Machine-learning estimates, not calculations

| crystal | functional | remark | work of separation (WoS) [J m⁻²] |
|---|---|---|---|
| MgI₂ (011̄1) [P3̄m1]/SrCl₂ (111) [Fm3̄m] stack | ML-r2SCAN+rVV10 | - | 0.24 |
| BaMoO₃ (100) [Pm3̄m]/As₂Te₃ (001) [C2/m] stack | ML-r2SCAN+rVV10 | this method failed a lab check: work of separation | 0.91 |
| Im-3m Ra(110) on Fm-3m NiSi2(111) | ML-r2SCAN+rVV10 | - | 1.59 |
| C2/c Pd5B2(100) on P21/m ZrS3(001) | ML-r2SCAN+rVV10 | this method failed a lab check: work of separation | 1.12 |
| I4/mmm TiAl3(112) on Fm-3m TiN(100) | ML-r2SCAN+rVV10 | - | 1.59 |
| Fm-3m HfB12(100) on Cmc21 K2Se3(010) | ML-r2SCAN+rVV10 | this method failed a lab check: work of separation | 1.95 |
| C2/m CoGe(001) on Fm-3m RbF(100) | ML-r2SCAN+rVV10 | this method failed a lab check: work of separation | 0.73 |
| Fm-3m CaTe(100) on Pnnm In4Te3(010) | ML-r2SCAN+rVV10 | - | 0.31 |
| P (010) [Cmce]/InGaP₂ (112) [P4̄m2] [zincblende (110)] stack | ML-r2SCAN+rVV10 | - | 0.27 |
| Fm-3m ScSb(100) on I4/mmm Ca4As2O(001) | ML-r2SCAN+rVV10 | this method failed a lab check: work of separation | 0.54 |
| Ni₂B (101) [I4/mcm]/MgGeN₂ (100) [Pna2₁] stack | ML-r2SCAN+rVV10 | this method failed a lab check: work of separation | 2.68 |
| Pm-3m YPt3(111) on Pmmn TaNi3(100) | ML-r2SCAN+rVV10 | - | 4.15 |